Surrogate-model predictions

a film of trigonal Ag2F(10-10) on zircon-type ZrSiO4(110) was studied in ML-predicted r2SCAN+rVV10 (remark: this method failed a lab check: work of separation), where its W_sep equals 1.23 J/m². Within ML-predicted r2SCAN+rVV10, a film of rhombohedral Sr2NI(10-11) on orthorhombic ZnSiN2(100) is found to have a W_sep of 0.94 J/m². Within ML-predicted r2SCAN+rVV10, a film of rhombohedral Bi(01-12) on cubic VN(100) is found to have a W_sep of 0.88 J/m². Within ML-predicted r2SCAN+rVV10, C2/m NbAs2(20-1) on R-3m RbHoSe2(11-20) (remark: this method failed a lab check: work of separation) is found to have a W_sep of 0.77 J/m². Within ML-predicted r2SCAN+rVV10, a film of D03 Fe3Al(100) on cubic ScAl3(100) is found to have a W_sep of 4.27 J/m². Within ML-predicted r2SCAN+rVV10, a film of TiSi2(010) [Cmcm] on tetragonal MnPd(110) is found to have a W_sep of 3.32 J/m². a film of orthorhombic Ru4Si3(001) on rock-salt MgO(100) was studied in ML-predicted r2SCAN+rVV10 (remark: this method failed a lab check: work of separation), where its W_sep equals 0.92 J/m². Within ML-predicted r2SCAN+rVV10, a film of fcc Ni(100) on pyrochlore Bi2Ru2O7(110) is found to have a W_sep of 2.58 J/m². a film of L10 MnPt(101) on cubic ZrO2(111) was studied in ML-predicted r2SCAN+rVV10 (remark: this method failed a lab check: work of separation), where its W_sep equals 1.2 J/m². a film of orthorhombic Nb2C(100) on cubic PbSe(100) was studied in ML-predicted r2SCAN+rVV10 (remark: this method failed a lab check: work of separation), where its W_sep equals 2.17 J/m². Within ML-predicted r2SCAN+rVV10, P63/mmc NiSb(10-10) on P2/c GdTaO4(010) (remark: this method failed a lab check: work of separation) is found to have a W_sep of 0.32 J/m². a film of trigonal MgAl2C2(0001) on cubic CaS(100) was studied in ML-predicted r2SCAN+rVV10, where its W_sep equals 0.63 J/m². Within ML-predicted r2SCAN+rVV10, a film of monoclinic CuAl(001) on cubic SnTe(100) (remark: this method failed a lab check: work of separation) is found to have a W_sep of 1.38 J/m². a film of orthorhombic W2C(010) on hexagonal Mn5Ge3(10-10) was studied in ML-predicted r2SCAN+rVV10, where its W_sep equals 3.7 J/m². a film of orthorhombic Co2Si(100) on cubic LaAlO3(110) was studied in ML-predicted r2SCAN+rVV10 (remark: this method failed a lab check: work of separation), where its W_sep equals 1.8 J/m². Within ML-predicted r2SCAN+rVV10, a film of cubic LaZn(111) on monoclinic Pt5Se4(001) is found to have a W_sep of 2.34 J/m².